Task: estimate the ML-r2SCAN+rVV10 result for BiRhRuO6 (P1).
Answer: predicted band gap 0.00 eV

Task: estimate the ML-DFT (r2SCAN) result for KH3P2O6 (P21/c, No. 14).
Answer: mean lattice thermal conductivity with one isotope of each element at 300 K by the Boltzmann equation in r2SCAN 1.07 W/(m K)

Q: What does ML-r2SCAN+rVV10 give for amorphous La0.9B0.1O1.5 (remark: a learned potential made the glass)?
A: The formation energy is -3.60 eV/atom.

Task: estimate the ML-DFT (r2SCAN) result for Ca3TbPr2B15O30 (R3m, No. 160) (evaluated at temperature T = 300 K).
Answer: isotopically pure lattice thermal conductivity 2.51 W/(m K)

Task: estimate the ML-DFT (r2SCAN) result for ThHf5Cu (P4/mmm, No. 123).
Answer: shear modulus 48.2 GPa

Q: What does ML-r2SCAN+rVV10 give for the (110) ScMoC3 surface (Pm-3m, No. 221)?
A: The work function is 3.90 eV.

Task: estimate the ML model of a dielectric-dependent hybrid+SOC result for the NaNbO3/K0.5Na0.5Nb0.5Sb0.5O3 interface, (001) orientation, at the in-plane lattice constant of SrTiO3 (remark: this method failed a lab check).
Answer: hole barrier from the first layer into the second 0.36 eV

Q: What does ML-DFT (r2SCAN) give for the LaC2–GaN(10-10) interface?
A: The interface energy is 0.67 J/m².

Task: estimate the ML-r2SCAN on a learned potential's paths result for Ba migration by the vacancy mechanism in BaTa2O6 (Pbam) (charge: 2, path: the easiest).
Answer: migration barrier 3.22 eV

Q: What does ML-DFT (r2SCAN) give for Cs2LiAlO4 (Cmc21, No. 36)?
A: The shear modulus is 15.1 GPa.

Q: What does ML-DFT (r2SCAN) give for the (0001) surface of ScFe3Co8Ga4 (R-3m)?
A: The surface energy is 2.16 J/m².

Task: estimate the ML-DFT (r2SCAN) result for RhTe on InAlAs2(001).
Answer: interface energy 0.50 J/m²